Learned estimates of DFT results for possibly hypothetical materials.

Within ML-r2SCAN, amorphous Si0.87Al0.13O0.97N0.65 (remark: a learned potential made the glass) is found to have a formation energy of -2.09 eV/atom.
amorphous Ge33Te61Se6 (at.%) was studied in ML-r2SCAN+D3 (remark: a learned potential made the glass), where its formation energy equals 0.04 eV/atom.
Within ML-r2SCAN+D3, amorphous Ge14Si17S69 (at.%) (remark: a learned potential made the glass) is found to have a formation energy of -0.43 eV/atom.
amorphous Sc2O3–Al2O3–GeO2 (42.4 mol% Sc2O3, 27.1 mol% Al2O3, 30.5 mol% GeO2) was studied in ML-r2SCAN (remark: a learned potential made the glass), where its formation energy equals -3.16 eV/atom.
amorphous S20Ge12As15Se53 was studied in ML-r2SCAN+D3 (remark: a learned potential made the glass), where its formation energy equals -0.09 eV/atom.
Within ML-r2SCAN+D3, amorphous Ga3As28Se43S26 (at.%) (remark: a learned potential made the glass) is found to have a formation energy of -0.05 eV/atom.
amorphous SiO2–MgO–TiO2 (68 mol% SiO2, 24 mol% MgO, 8 mol% TiO2) was studied in ML-r2SCAN (remark: a learned potential made the glass), where its formation energy equals -2.93 eV/atom.
amorphous Si0.78Ta0.22O1.38N0.49 was studied in ML-r2SCAN (remark: a learned potential made the glass), where its formation energy equals -2.33 eV/atom.
Within ML-r2SCAN+D3, amorphous As10Se77S13 (at.%) (remark: a learned potential made the glass) is found to have a formation energy of 0.07 eV/atom.
Within ML-r2SCAN+D3, amorphous Ga19Ge44Se37 (at.%) (remark: a learned potential made the glass) is found to have a formation energy of -0.22 eV/atom.
Within ML-r2SCAN, amorphous SiO2–Sc2O3–TiO2–Y2O3 (51.9 mol% SiO2, 19 mol% Sc2O3, 21.5 mol% TiO2, 7.6 mol% Y2O3) (remark: a learned potential made the glass) is found to have a formation energy of -3.26 eV/atom.
Within ML-r2SCAN, amorphous SiO2–Al2O3–La2O3 (83.7 mol% SiO2, 11 mol% Al2O3, 5.2 mol% La2O3) (remark: a learned potential made the glass) is found to have a formation energy of -3.02 eV/atom.
amorphous As51Ge4Si7S33Se5 was studied in ML-r2SCAN+D3 (remark: a learned potential made the glass), where its formation energy equals -0.10 eV/atom.
amorphous Si23S65Te12 was studied in ML-r2SCAN+D3 (remark: a learned potential made the glass), where its formation energy equals -0.40 eV/atom.
Within ML-r2SCAN+D3, amorphous As23S34Te43 (remark: a learned potential made the glass) is found to have a formation energy of 0.05 eV/atom.
Within ML-r2SCAN, a-SiAlSrON (20.4 at.% Si, 10.2 at.% Al, 8.6 at.% Sr, 52.9 at.% O and 7.9 at.% N) (remark: a learned potential made the glass) is found to have a formation energy of -2.82 eV/atom.
amorphous Si52Al35Y13 oxynitride with 7% N was studied in ML-r2SCAN (remark: a learned potential made the glass), where its formation energy equals -2.94 eV/atom.
amorphous Al60Sc20Si13Ti7 oxide was studied in ML-r2SCAN (remark: a learned potential made the glass), where its formation energy equals -3.22 eV/atom.
amorphous Ga2O3–La2O3–Al2O3 (48 mol% Ga2O3, 42 mol% La2O3, 10 mol% Al2O3) was studied in ML-r2SCAN (remark: a learned potential made the glass), where its formation energy equals -2.95 eV/atom.
amorphous Al57Si24Sc19 oxide was studied in ML-r2SCAN (remark: a learned potential made the glass), where its formation energy equals -3.18 eV/atom.
amorphous Ge37Si11S52 was studied in ML-r2SCAN+D3 (remark: a learned potential made the glass), where its formation energy equals -0.29 eV/atom.
amorphous Ge19Sb14Se67 (at.%) was studied in ML-r2SCAN+D3 (remark: a learned potential made the glass), where its formation energy equals -0.17 eV/atom.
Within ML-r2SCAN+D3, amorphous As17Sb6Se77 (at.%) (remark: a learned potential made the glass) is found to have a formation energy of 0.02 eV/atom.
amorphous Ga8Ge21S71 (at.%) was studied in ML-r2SCAN+D3 (remark: a learned potential made the glass), where its formation energy equals -0.27 eV/atom.